# Approximate values from a learned model for known or invented materials (not first-principles results)

TiV3ZnRuO12 (C2); ML-HSE06; estimated bandgap energy: 1.71 eV